# Machine-learning estimates for real and hypothetical materials (not first-principles results)

When neutral V<sub>Sn</sub> in Sr<sub>3</sub>AuSn<sub>3</sub> in Imm2, #44 (Sn-rich) is calculated with ML-r2SCAN meta-GGA, the E<sub>f</sub> is 1.36 eV.